Properties predicted by machine learning for real and hypothetical materials:

Calculations on Cd<sub>3</sub>Be<sub>2</sub>O<sub>5</sub> (Fmmm) with ML-r2SCAN yield a Debye temperature (Θ<sub>D</sub>) of 424 K. Calculations on Pu<sub>6</sub>AsTe<sub>2</sub>S<sub>3</sub> (C2/m) with ML-r²SCAN+rVV10 yield a Debye temperature (Θ<sub>D</sub>) of 226 K.